Surrogate-model predictions

Task: estimate the estimated r2SCAN+rVV10 result for wurtzite-derived Zn2PN3(100) covered by cubic SrPd2(111) (remark: this method failed a lab check: work of separation).
Answer: work of separation 1.5 J/m²

Task: estimate the estimated r2SCAN+rVV10 result for tetragonal Ga2AsP(100) [zincblende (110)] covered by hexagonal ZrB2(10-11) (remark: this method failed a lab check: work of separation).
Answer: work of separation 1.9 J/m²

Q: What does estimated r2SCAN+rVV10 give for orthorhombic Si2N2O(110) covered by Ruddlesden-Popper Ca3Ti2O7(110)?
A: The work of separation is 2.4 J/m².

Q: What does estimated r2SCAN+rVV10 give for perovskite GdGaO3(110) covered by tetragonal Ir3Si(101) (remark: this method failed a lab check: work of separation)?
A: The work of separation is 1.9 J/m².

Q: What does estimated r2SCAN+rVV10 give for TiSi2-type RuAl2(001) covered by orthorhombic HfTe5(010) (remark: this method failed a lab check: work of separation)?
A: The work of separation is 0.9 J/m².

Q: What does estimated r2SCAN+rVV10 give for TiAl(101) on a NbB(010) (CrB type) substrate (remark: this method has passed no lab check, and failed one on pairs that react)?
A: The work of separation is 4 J/m².

Task: estimate the estimated r2SCAN+rVV10 result for trigonal Nd2O2S(0001) covered by tetragonal Ir3Si(101) (remark: this method failed a lab check: work of separation).
Answer: work of separation 1.6 J/m²

Task: estimate the estimated r2SCAN+rVV10 result for hexagonal LaSeF(10-10) covered by hexagonal NbN(10-12) (remark: this method failed a lab check: work of separation).
Answer: work of separation 1.6 J/m²